Machine-learning estimates for possibly hypothetical materials (not first-principles results):

Ba6Pt2S in R-3, No. 148 by ML-r2SCAN+rVV10 → bulk modulus B0 15.6 GPa